* AlGa deposited on a-SiO2: ML-r²SCAN (remark: a learned potential made the glass; this method failed a lab check) WF_eff 4.1 eV